Approximate values: calculated results with some random noise added.

For reference, the approximate r2SCAN segregation energy (from the interior of Ge) for interstitial F at the Ge/Si(110) interface (1.59×10¹⁴ atoms/cm²) is about 0.0 eV.
Using approximate r2SCAN, we find that the migration barrier (along [0 0 1]) for Ru<sub>i</sub> migration in germanium dioxide (GeO<sub>2</sub>) (#152, α-quartz, q=+2, unpaired electrons: 2) (remark: If the spin changes on the way, to 4 unpaired electrons, the barrier in r2SCAN could be as low as 0.44 eV; If the spin changes on the way, to 4 unpaired electrons, the barrier in HSE06 could be as low as 0.42 eV) is 0.87 eV.
Method: approximate r2SCAN (Ansatz, on VASP's structure, k points: 4); property: shift of the electron barrier; structure: a substitutional sulfur impurity at the amorphous-Ti<sub>0.50</sub>Si<sub>0.50</sub>-on-Si contact (sample 13, atomic plane 1, Si site 2, first shell of 2 Ti and 3 Si); value: 0.06 eV.
Evaluating the transition level above valence band (0/-2) for a complex of a tin vacancy defect and niobium incorporated on the tin sublattice in rutile tin dioxide (#136) (remark: the host may rearrange around Nb_Sn–v_Sn(0); Nb_Sn–v_Sn can rearrange into a lower defect) with approximate r2SCAN gives about 0.8 eV.
In this work, the electron barrier from the first layer into the second for an In<sub>0.4375</sub>Al<sub>0.5625</sub>As/InP heterostructure, (110) orientation, at the in-plane lattice constant of InP at the approximate HSE06+SOC level is -0.4 eV.
Evaluating the lowest energy found relative to the nearest pair (charge -1, 3.61 Å apart) for a complex of fluorine incorporated on the oxygen sublattice and calcium incorporated on the zirconium sublattice in m-zirconia with approximate r2SCAN gives about 0.78 eV.
At the approximate HSE06 level, the segregation energy (from the interior of GaN) for In<sub>0.25</sub>Ga<sub>0.75</sub>N on GaN(0001) with F incorporated interstitially at the interface (2.85×10¹⁴ atoms/cm²) is about -0.6 eV.
The short answer is that the approximate HSE06 binding energy (positive if they attract) (Fermi level at the conduction band's bottom) for a complex of an oxygen interstitial and a substitutional aluminum atom in germanium (Ge) is about 0.85 eV.
Property: transition level below conduction band (-1/-2); system: a complex of an oxygen antisite on the nitrogen site and an oxygen antisite on the nitrogen site in disilicon dinitride oxide (Si<sub>2</sub>N<sub>2</sub>O) (#36) (remark: the host may rearrange around O_N–O_N(-1)); approximate HSE06 value: about 1.73 eV.
The approximate r2SCAN value of the unrelaxed work of separation for the interface between Ta and amorphous ZrO<sub>2</sub> (remark: a learned potential made the glass) is about 4.11 J/m².
The approximate r2SCAN+rVV10 with HSE06 band edges data give the conduction offset (film less substrate) for the GdVO<sub>4</sub> (100) [I4<sub>1</sub>/amd]/YPO<sub>4</sub> (100) [I4<sub>1</sub>/amd] interface (remark: 4f levels left out) as -3.19 eV.
For a system consisting of Cr<sub>i</sub> migration in gallium oxide (Ga<sub>2</sub>O<sub>3</sub>) (#12, β-phase, q=+3, unpaired electrons: 3) (remark: In r2SCAN a form with the displaced host atom further from the guest, or the host further rearranged, lies up to 0.3 eV below the lowest compact form; By the program's test, r2SCAN's top is a crossing of two electronic states, and not a smooth saddle), the approximate r2SCAN migration barrier (along [0 0 1]) is 1.0 eV.
Property: binding energy (positive if they attract) (Au_Si(0) + Fe_i(+1) → Au_Si–Fe_i(+1)); system: a complex of an iron interstitial and a substitutional gold atom in silicon (Si); approximate HSE06 value: 0.88 eV.
Evaluating the binding energy (positive if they attract) (between neutral defects) for a complex of scandium incorporated on the titanium sublattice and scandium incorporated on the titanium sublattice in antiferrodistortive strontium titanate (remark: sensitive to the host's soft mode; the perfect host can distort, which the reference lacks) with approximate HSE06 gives 0.57 eV.
